A fitted model's guesses for real and hypothetical materials:

Calculations on the In0.375Al0.625As0.5625P0.4375/AlAs0.25Sb0.75 interface, strained to GaAs (001) with ML-HSE06 with spin–orbit coupling (remark: this method failed a lab check) yield an electron barrier from the first layer into the second of -0.17 eV.

With ML-r2SCAN+rVV10, we obtain for cubic BaMoO3 (100) on a β-Ba2TiO4 (010) substrate (remark: this method failed a lab check) a work of separation of 1.38 J/m².

With ML-DFT-r2SCAN, we obtain for the YIr–Cd2SeTe (110) interface an interface energy of -0.53 J/m².

Calculations on amorphous Zr72H20Sc8 at 1.926 g/cm³ with ML-r2SCAN+rVV10 (remark: a learned potential made the glass) yield a formation energy of -0.11 eV/atom.

Calculations on Sr2O6YB [No. 166] with ML-DFT-r2SCAN yield a bulk modulus of 95 GPa.

With ML-DFT-r2SCAN, we obtain for the (10-14) V2Cr2N3 surface [No. 166] a work function of 3.61 eV.

With ML-DFT-r2SCAN, we obtain for PbCrSbO6 [No. 149] a mean electron effective mass of 0.31 m_e.

Calculations on non-crystalline Ge36S48Si16 with ML-DFT-HSE06 (remark: a learned potential made the glass) yield a predicted gap without tail states of 2.16 eV.

With ML-r2SCAN+rVV10, we obtain for AgBi2SbS6 [R3] a formation energy of -0.28 eV/atom.

Calculations on a missing S atom in EuCuSF [No. 129] with ML-DFT-HSE06 (remark: further charges may be stable) yield a transition level above valence band (0/-1) of 2.07 eV.

Calculations on the (210) W3Zn surface [No. 223] with ML-DFT-PBEsol yield a work function of 4.61 eV.

Calculations on an isolated Zr solute atom in face-centered cubic Ag with ML-DFT-r2SCAN yield a heat of solution from its element of 0.39 eV.

With ML-r2SCAN+rVV10, we obtain for fcc Rh (100) on a cubic Mg2Ge (110) substrate, fit 2 (remark: this method failed a lab check) a work of separation of 3.61 J/m².

With ML-DFT-r2SCAN, we obtain for Y10Sc3Ta6Ti5N24 [I-42m] a mean linear thermal expansion at 300 K of 7.0 ppm/K.

With an ML model of the study of adsorption in HSE06+D4 (starting from r2SCAN's structures), we obtain for the (11-20) surface of MgTe [P63mc] an adsorption energy of H by HSE06+D4 of 1.72 eV.

Calculations on Sr2Ru3CuSb4 [No. 115] with ML-DFT-r2SCAN yield a plasma frequency of 3.46 eV.

Calculations on the (111) TiIn3 surface [No. 221] with ML-RPBE yield an adsorption energy of CO by RPBE of -1.08 eV.

Calculations on the (20-1) Ge3AsTe6 surface [No. 11] with ML-DFT-r2SCAN yield a work function of 4.69 eV.

With ML-r2SCAN+rVV10 with HSE06 band edges, we obtain for Fd-3m LiZn(111) on P63/mmc WS2(0001) (remark: this method failed a lab check) an electron barrier of 0.38 eV.

Calculations on migration of the Cl vacancy in Nd3Pb2S8Cl [No. 15] (ion charge: -1, path: the easiest) with ML-r2SCAN on a learned potential's paths yield a migration barrier of 1.49 eV.

With ML-DFT-r2SCAN, we obtain for largely disordered Ni3Zr on top of a-HfO2 (remark: a learned potential made the glass) a unrelaxed work of separation of 3.46 J/m².

With ML-r2SCAN+rVV10, we obtain for orthorhombic La3TaO7 (100) on a tetragonal BaTiO3 (110) substrate (remark: this method failed a lab check) a work of separation of 1.02 J/m².

Calculations on Ca13Sb15As2C2 [No. 166] with ML-HSE06+D3 yield a predicted band gap of 0.00 eV.

With ML-DFT-r2SCAN, we obtain for Au6InSb [No. 123] a plasma frequency of 6.06 eV.